Estimates from a network trained on simulations for known or invented materials (not simulated directly).

- β-(Al₀.₂₅Ga₀.₇₅)₂O₃/β-Al₁.₂₅In₀.₂₅Ga₀.₅O₃ heterojunction, (010) orientation, at the in-plane lattice constant of β-Al₀.₇₅Ga₁.₂₅O₃: an ML model of a dielectric-dependent hybrid with spin–orbit coupling (remark: this method failed a lab check) electron barrier from β-Al₀.₅Ga₁.₅O₃ into β-Al₁.₂₅In₀.₂₅Ga₀.₅O₃ 0.23 eV
- SrSn₀.₂₅Ti₀.₇₅O₃/CaZrO₃ heterojunction, (001) orientation, at the in-plane lattice constant of AgTa₀.₇₅Nb₀.₂₅O₃: an ML model of a dielectric-dependent hybrid with spin–orbit coupling (remark: this method failed a lab check) electron barrier from SrSn₀.₂₅Ti₀.₇₅O₃ into CaZrO₃ 2.05 eV
- β-Al1.5In0.25Ga0.25O3/β-AlIn0.25Ga0.75O3 on β-Al0.25Ga1.75O3(010): an ML model of a dielectric-dependent hybrid with spin–orbit coupling (remark: this method failed a lab check) electron barrier from β-Al₁.₅In₀.₂₅Ga₀.₂₅O₃ into β-AlIn₀.₂₅Ga₀.₇₅O₃ -0.36 eV
- CaZr₀.₂₅Sn₀.₇₅O₃/La₀.₅Y₀.₅ScO₃ heterojunction, (001) orientation, at the in-plane lattice constant of SrHfO₃: an ML model of a dielectric-dependent hybrid with spin–orbit coupling (remark: this method failed a lab check) electron barrier from CaZr₀.₂₅Sn₀.₇₅O₃ into La₀.₅Y₀.₅ScO₃ 1.58 eV
- LaGa0.5Lu0.5O3/SrZrO3 on AgTaO3(001): an ML model of a dielectric-dependent hybrid with spin–orbit coupling (remark: this method failed a lab check) electron barrier from LaGa₀.₅Lu₀.₅O₃ into SrZrO₃ -1.46 eV
- AgTaO3/BiGa0.5Y0.5O3 on LSAT(001): an ML model of a dielectric-dependent hybrid with spin–orbit coupling (remark: this method failed a lab check) electron barrier from AgTaO₃ into BiGa₀.₅Y₀.₅O₃ 0.73 eV
- KTa₀.₂₅Nb₀.₇₅O₃/SrZr₀.₅Ti₀.₅O₃ heterojunction, (001) orientation, at the in-plane lattice constant of Ba₀.₅Ca₀.₅Zr₀.₂₅Hf₀.₇₅O₃: an ML model of a dielectric-dependent hybrid with spin–orbit coupling (remark: this method failed a lab check) electron barrier from KTa₀.₂₅Nb₀.₇₅O₃ into SrZr₀.₅Ti₀.₅O₃ 1.28 eV
- β-(Al₀.₂₅Ga₀.₇₅)₂O₃/β-Al₁.₂₅In₀.₅Ga₀.₂₅O₃ heterojunction, (010) orientation, at the in-plane lattice constant of β-Al₀.₂₅Ga₁.₇₅O₃: an ML model of a dielectric-dependent hybrid with spin–orbit coupling (remark: this method failed a lab check) electron barrier from β-Al₀.₅Ga₁.₅O₃ into β-Al₁.₂₅In₀.₅Ga₀.₂₅O₃ -0.13 eV
- Sr₀.₅Pb₀.₅SnO₃/Sr₀.₅Ca₀.₅HfO₃ heterojunction, (001) orientation, at the in-plane lattice constant of Sr₀.₅Ca₀.₅SnO₃: an ML model of a dielectric-dependent hybrid with spin–orbit coupling (remark: this method failed a lab check) electron barrier from Sr₀.₅Pb₀.₅SnO₃ into Sr₀.₅Ca₀.₅HfO₃ 2.22 eV
- SrHf0.25Ge0.75O3/SrZrO3 on NaNbO3(001): an ML model of a dielectric-dependent hybrid with spin–orbit coupling (remark: this method failed a lab check) electron barrier from SrHf₀.₂₅Ge₀.₇₅O₃ into SrZrO₃ 0.85 eV
- Ba₀.₅Ca₀.₅Zr₀.₅Hf₀.₅O₃/Ba₀.₅Sr₀.₅HfO₃ heterojunction, (001) orientation, at the in-plane lattice constant of LaScO₃: an ML model of a dielectric-dependent hybrid with spin–orbit coupling (remark: this method failed a lab check) electron barrier from Ba₀.₅Ca₀.₅Zr₀.₅Hf₀.₅O₃ into Ba₀.₅Sr₀.₅HfO₃ 0.20 eV
- PbSnO₃/LaScO₃ heterojunction, (001) orientation, at the in-plane lattice constant of Ba₀.₅Pb₀.₅ZrO₃: an ML model of a dielectric-dependent hybrid with spin–orbit coupling (remark: this method failed a lab check) electron barrier from PbSnO₃ into LaScO₃ 2.56 eV
- SrZrO3/LaAlO3 on KNb0.5Sb0.5O3(001): an ML model of a dielectric-dependent hybrid with spin–orbit coupling (remark: this method failed a lab check) electron barrier from SrZrO₃ into LaAlO₃ -0.10 eV
- LaGaO3/AgTaO3 on GdScO3(001): an ML model of a dielectric-dependent hybrid with spin–orbit coupling (remark: this method failed a lab check) electron barrier from LaGaO₃ into AgTaO₃ -1.71 eV
- PbTiO3/LaGa0.75In0.25O3 on BiScO3(001): an ML model of a dielectric-dependent hybrid with spin–orbit coupling (remark: this method failed a lab check) electron barrier from PbTiO₃ into LaGa₀.₇₅In₀.₂₅O₃ 1.83 eV
- LaScO₃/LaLuO₃ heterojunction, (001) orientation, at the in-plane lattice constant of Ba₀.₅Pb₀.₅SnO₃: an ML model of a dielectric-dependent hybrid with spin–orbit coupling (remark: this method failed a lab check) electron barrier from LaScO₃ into LaLuO₃ 0.84 eV
- AgNbO₃/SrZr₀.₂₅Ti₀.₇₅O₃ heterojunction, (001) orientation, at the in-plane lattice constant of SrSnO₃: an ML model of a dielectric-dependent hybrid with spin–orbit coupling (remark: this method failed a lab check) electron barrier from AgNbO₃ into SrZr₀.₂₅Ti₀.₇₅O₃ 0.65 eV
- K0.5Na0.5NbO3/SrSnO3 on K0.5Na0.5NbO3(001): an ML model of a dielectric-dependent hybrid with spin–orbit coupling (remark: this method failed a lab check) electron barrier from K₀.₅Na₀.₅NbO₃ into SrSnO₃ 0.90 eV
- Sr₀.₅Ca₀.₅HfO₃/KTaO₃ heterojunction, (001) orientation, at the in-plane lattice constant of SrTiO₃: an ML model of a dielectric-dependent hybrid with spin–orbit coupling (remark: this method failed a lab check) electron barrier from Sr₀.₅Ca₀.₅HfO₃ into KTaO₃ -2.55 eV
- PbZr₀.₂₅Ti₀.₇₅O₃/Ba₀.₅Ca₀.₅Zr₀.₇₅Ge₀.₂₅O₃ heterojunction, (001) orientation, at the in-plane lattice constant of NaNbO₃: an ML model of a dielectric-dependent hybrid with spin–orbit coupling (remark: this method failed a lab check) electron barrier from PbZr₀.₂₅Ti₀.₇₅O₃ into Ba₀.₅Ca₀.₅Zr₀.₇₅Ge₀.₂₅O₃ 1.97 eV
- β-(In₀.₁₂₅Ga₀.₈₇₅)₂O₃/β-(Al₀.₇₅In₀.₂₅)₂O₃ heterojunction, (010) orientation, at the in-plane lattice constant of β-Al₀.₅Ga₁.₅O₃: an ML model of a dielectric-dependent hybrid with spin–orbit coupling (remark: this method failed a lab check) electron barrier from β-In₀.₂₅Ga₁.₇₅O₃ into β-Al₁.₅In₀.₅O₃ 1.05 eV
- β-AlIn₀.₂₅Ga₀.₇₅O₃/β-(In₀.₁₂₅Ga₀.₈₇₅)₂O₃ heterojunction, (2̄01) orientation, at the in-plane lattice constant of β-Al₀.₂₅Ga₁.₇₅O₃: an ML model of a dielectric-dependent hybrid with spin–orbit coupling (remark: this method failed a lab check) electron barrier from β-AlIn₀.₂₅Ga₀.₇₅O₃ into β-In₀.₂₅Ga₁.₇₅O₃ -0.67 eV
- β-Al₀.₅In₀.₂₅Ga₁.₂₅O₃/β-Al₁.₂₅In₀.₂₅Ga₀.₅O₃ heterojunction, (001) orientation, at the in-plane lattice constant of β-Al₀.₇₅Ga₁.₂₅O₃: an ML model of a dielectric-dependent hybrid with spin–orbit coupling (remark: this method failed a lab check) electron barrier from β-Al₀.₅In₀.₂₅Ga₁.₂₅O₃ into β-Al₁.₂₅In₀.₂₅Ga₀.₅O₃ 0.49 eV
- PbZr₀.₇₅Ti₀.₂₅O₃/NaTa₀.₂₅Sb₀.₇₅O₃ heterojunction, (001) orientation, at the in-plane lattice constant of Ca₀.₅Pb₀.₅HfO₃: an ML model of a dielectric-dependent hybrid with spin–orbit coupling (remark: this method failed a lab check) electron barrier from PbZr₀.₇₅Ti₀.₂₅O₃ into NaTa₀.₂₅Sb₀.₇₅O₃ -1.08 eV
- β-Al0.75Ga1.25O3/β-In0.25Ga1.75O3 on β-AlGaO3(010): an ML model of a dielectric-dependent hybrid with spin–orbit coupling (remark: this method failed a lab check) electron barrier from β-Al₀.₇₅Ga₁.₂₅O₃ into β-In₀.₂₅Ga₁.₇₅O₃ -1.12 eV
- KNbO₃/PbTi₀.₂₅Ge₀.₇₅O₃ heterojunction, (001) orientation, at the in-plane lattice constant of BaTiS₃: an ML model of a dielectric-dependent hybrid with spin–orbit coupling (remark: this method failed a lab check) electron barrier from KNbO₃ into PbTi₀.₂₅Ge₀.₇₅O₃ 0.62 eV
- Ba₀.₅Pb₀.₅SnO₃/LaGaO₃ heterojunction, (001) orientation, at the in-plane lattice constant of SrTiO₃: an ML model of a dielectric-dependent hybrid with spin–orbit coupling (remark: this method failed a lab check) electron barrier from Ba₀.₅Pb₀.₅SnO₃ into LaGaO₃ 2.27 eV
- SrTiO₃/SrTiO₃ heterojunction, (001) orientation, at the in-plane lattice constant of LaAl₀.₅In₀.₅O₃: an ML model of a dielectric-dependent hybrid with spin–orbit coupling (remark: this method failed a lab check) electron barrier from the first layer into the second layer 0.00 eV
- LaAl₀.₅Sc₀.₅O₃/K₀.₅Na₀.₅SbO₃ heterojunction, (001) orientation, at the in-plane lattice constant of KNbO₃: an ML model of a dielectric-dependent hybrid with spin–orbit coupling (remark: this method failed a lab check) electron barrier from LaAl₀.₅Sc₀.₅O₃ into K₀.₅Na₀.₅SbO₃ -4.04 eV
- Ba₀.₅Sr₀.₅TiO₃/PbSnO₃ heterojunction, (001) orientation, at the in-plane lattice constant of CaTiO₃: an ML model of a dielectric-dependent hybrid with spin–orbit coupling (remark: this method failed a lab check) electron barrier from Ba₀.₅Sr₀.₅TiO₃ into PbSnO₃ 0.21 eV
- La0.5Bi0.5Al0.5Sc0.5O3/SrZr0.5Sn0.5O3 on LaAl0.25In0.75O3(001): an ML model of a dielectric-dependent hybrid with spin–orbit coupling (remark: this method failed a lab check) electron barrier from La₀.₅Bi₀.₅Al₀.₅Sc₀.₅O₃ into SrZr₀.₅Sn₀.₅O₃ 1.81 eV
- SrSnO₃/SrZrO₃ heterojunction, (001) orientation, at the in-plane lattice constant of CaTiO₃: an ML model of a dielectric-dependent hybrid with spin–orbit coupling (remark: this method failed a lab check) electron barrier from SrSnO₃ into SrZrO₃ 1.33 eV